Values estimated by a neural network for known or invented materials (not simulated directly).

With ML-HSE06 hybrid DFT, we obtain for Ba(SH)I in P63mc an estimated band-gap energy of 4.76 eV.
Calculations on Rb2BaZnSe2 in P-1 with ML-HSE06 hybrid DFT yield an estimated band-gap energy of 1.09 eV.
Calculations on YAu7Gd6O14 in R-3 with ML-HSE06 hybrid DFT yield an estimated band-gap energy of 3.59 eV.
Calculations on BaPd8O16 in Pc with ML-HSE06 hybrid DFT yield an estimated band-gap energy of 0.77 eV.
With ML-HSE06 hybrid DFT, we obtain for LaTcRuSi2 in I-4m2 an estimated band-gap energy of 0.00 eV.
With ML-HSE06 hybrid DFT, we obtain for Sr6HfSn3Te4S11 in P-1 an estimated band-gap energy of 1.16 eV.
Calculations on Au2HgGeSe3N in I4/mmm with ML-HSE06 hybrid DFT yield an estimated band-gap energy of 0.00 eV.
With ML-HSE06 hybrid DFT, we obtain for BaTcF6 in Pnma an estimated band-gap energy of 4.40 eV.
Calculations on K3Rb3Sb2P2Pt5 in P-1 with ML-G0W0 with spin-orbit coupling yield an estimated band-gap energy of 1.10 eV.
Calculations on GdGaSc34N36 in P3m1 with ML-HSE06 hybrid DFT yield an estimated band-gap energy of 1.18 eV.
Calculations on Mg3In2AlAs3Se3 in Pmn21 with ML-HSE06 hybrid DFT yield an estimated band-gap energy of 1.76 eV.
Calculations on Nd2ZnSnO6 in P21/c with ML-HSE06 hybrid DFT (remark: 4f levels left out) yield an estimated band-gap energy of 4.75 eV.
With ML-HSE06 hybrid DFT, we obtain for C8H12N12 in P21/c an estimated band-gap energy of 4.40 eV.
With ML-HSE06+D3, we obtain for BaSbO2F in Pnma an estimated band-gap energy of 4.13 eV.
With ML-HSE06 hybrid DFT, we obtain for C14H12Ag2O4 in P21/c an estimated band-gap energy of 3.73 eV.
With ML-HSE06+D3, we obtain for KNiBi2Te2S5 in P-1 an estimated band-gap energy of 1.15 eV.
Calculations on Cs2PbCu2Cl6 in C2/m with ML-HSE06 hybrid DFT yield an estimated band-gap energy of 3.22 eV.
Calculations on C6H24Ba2N2BeO24 in P-1 with ML-HSE06 hybrid DFT yield an estimated band-gap energy of 5.17 eV.
With ML-HSE06 hybrid DFT, we obtain for Pb2ZrTiO6 in Cc an estimated band-gap energy of 3.82 eV.
Calculations on Be2V2O7 in C2/c with ML-HSE06 hybrid DFT yield an estimated band-gap energy of 4.29 eV.
Calculations on C8H19GaCl2N2 in P21 with ML-HSE06 hybrid DFT yield an estimated band-gap energy of 6.20 eV.
With ML-HSE06 hybrid DFT, we obtain for Cd6CuGe2As4S6 in P-4m2 an estimated band-gap energy of 0.00 eV.
Calculations on Cs2MgS3 in C2/m with ML-DD-r²SCANH with spin-orbit coupling yield an estimated band-gap energy of 4.53 eV.
Calculations on Hg3SnTe2Cl6 in C2/m with ML-HSE06 hybrid DFT yield an estimated band-gap energy of 2.84 eV.
Calculations on FrAt2 in C2/m with ML-DD-r²SCANH with spin-orbit coupling yield an estimated band-gap energy of 2.13 eV.
Calculations on Yb2(C2O4)(HAsO3)2·4H2O in P-1 with ML-HSE06 hybrid DFT yield an estimated band-gap energy of 4.78 eV.
With ML-HSE06 hybrid DFT, we obtain for Cs4K2MgCd2Sn3S12 in Fddd an estimated band-gap energy of 3.32 eV.
Calculations on Ba2AgF8 in Immm with ML-HSE06 hybrid DFT yield an estimated band-gap energy of 2.79 eV.
With ML-HSE06 hybrid DFT, we obtain for TiSn15H64 in P1 an estimated band-gap energy of 4.12 eV.
Calculations on LiTiO(PO4) in C2/c with ML-HSE06+D3 yield an estimated band-gap energy of 4.76 eV.
Calculations on ordered AuSi0.5Ge0.5 in P21/m with ML-HSE06 hybrid DFT yield an estimated band-gap energy of 0.00 eV.
With ML-HSE06 hybrid DFT, we obtain for Sc8Te16PdPt in R3m an estimated band-gap energy of 0.00 eV.